These calculated values have been blurred a little, so none is exact.

Q: What is the approximate r2SCAN metastable transition level ε(-1/-2) measured from the VBM for the Al–Si complex (Al_C–Si_C) in cubic diamond (C)? A: 4.4 eV.
The VBM of In0.25Ga0.75N relative to GaN that approximate HSE06 assigns to the interface of In0.25Ga0.75N grown on (0001) GaN is 0.26 eV.
The metastable transition level ε(0/-1) measured down from the CBM for the N–vacancy complex (N_O–V_O) in beta-Ga2O3, according to approximate HSE06, is about 1.2 eV.
This section concerns the Si0.5Ge0.5/Si(111) heterostructure with an interfacial Ge or Si atom replaced by Mg (0.65×10¹⁴ cm⁻²) (remark: the alloy is an ordered stand-in), whose segregation energy relative to bulk silicon in approximate r2SCAN is about -0.60 eV.
